Task: estimate the ML-r²SCAN result for TaNbV₂Cr₂ in #65.
Answer: bulk modulus B_0 173 GPa